| crystal | symmetry | theory | Θ_D [K] |
|---|---|---|---|
| CuAu₂Zn | P4/mmm | ML-DFT (r2SCAN) | 188 |